Machine-learning estimates, not calculations

When the I_S-Cu_i pair in 2H-MoS2 (P63/mmc) is calculated with surrogate HSE06, the binding energy of the pair in charge state +2 is -0.42 eV.
When Se on O's site next to interstitial Hf in baddeleyite-type HfO2 is calculated with ML-predicted HSE06, the binding energy for all-neutral constituents is 0.75 eV.
We ran estimated HSE06 on the nearest-neighbour pair of Na at a site normally held by Si and an interstitial H atom in β-Si3N4 and found that its binding energy of the -1 complex is 2.58 eV.
We ran surrogate HSE06 on Zn occupying one Al site as a nearest neighbour of Zn at a site normally held by Al in wurtzite AlN and found that its binding energy (positive if they attract) (Fermi level at the conduction band's bottom) is -0.6 eV.